Approximate values from a learned model for real and hypothetical materials:

1. Cd(VO)₂(PO₄)₂ (space group Fdd2, no. 43), Cd vacancy (v_Cd) diffusion, ion charge: 2, path: the easiest: ML-HSE06 on a learned potential's paths E_mig 2.99 eV